Surrogate-model predictions

1. Ir(111) on SrMoO4(001) (scheelite structure): ML-estimated r²SCAN+rVV10 (remark: this method failed a lab check: a work of adhesion's change between two substrates) work of interfacial separation per unit area 0.83 J m-2
2. Pmmn Cu3Ge(001) on P63/mmc Mg(10-10): ML-estimated r²SCAN+rVV10 interface separation energy 1.91 J m-2